Crystal  Symmetry  Functional  Hole effective mass [m0]
NiV$_{2}$O$_{6}$  P3  ML-DFT-r2SCAN  5.7
NaMgF3  Pnma  ML-DFT-r2SCAN  9.7
K$_{3}$Al$_{3}$SiSn$_{2}$O$_{11}$  P3$_{1}$  ML-DFT-r2SCAN  5.5
C11H14O2S  P21  ML-r2SCAN+rVV10  9.1
SrRuSiO$_{5}$  C2/c  ML-DFT-r2SCAN  1.96
Li$_{2}$BiTaO$_{6}$  R3  ML-r2SCAN+rVV10  3.5
monoclinic RbTaS2  P2_1  ML-DFT-r2SCAN  0.74
Sr$_{10}$MgFe$_{4}$Mo$_{5}$O$_{30}$  P1  ML-r2SCAN+U  6.8
HfBr$_{4}$  Pbca  ML-r2SCAN+rVV10  3.9
BaMn2Se3  P6422  ML-r2SCAN+rVV10  1.53
HOF$_{2}$  C2/m  ML-r2SCAN+rVV10  9.4
Pr$_{3}$GdHf$_{3}$RuO$_{14}$  I$\bar{4}$m2  ML-DFT-r2SCAN  5.1
KAgSeBr$_{8}$  Pc  ML-r2SCAN+rVV10  2.26
KMnBr4  C2/c  ML-DFT-r2SCAN  3.5
Si$_{2}$SnGe$_{3}$S$_{12}$  P1  ML-r2SCAN+rVV10  2.63
KMg$_{2}$PdF$_{7}$  Pmmm  ML-DFT-r2SCAN  4.4